Neural-network predictions for possibly hypothetical materials (not simulated directly):

[ML-hybrid DFT (HSE06)] CsMg₂Be₂TlZn₂F₁₆ (space group Cm, monoclinic): electronic contribution to the dielectric constant = 2.12
[ML-r2SCAN and r2SCAN+rVV10] Y₃Ag₃ZrTe₈ (space group R3̄m, rhombohedral): electronic contribution to the dielectric constant = 10.7
[ML-r2SCAN+U and HSE06] NiCoV₄O₁₂ (space group P1, triclinic): electronic contribution to the dielectric constant = 4.26
[ML-r2SCAN and r2SCAN+rVV10] InS₂ (space group P1̄, triclinic): electronic contribution to the dielectric constant = 6.39